Estimated by a model fitted to DFT

PbSe(110) [Fm-3m] grown on MgSc2S4(110) [Fd-3m] by estimated r2SCAN+rVV10 -> separation work 0.6 J/m²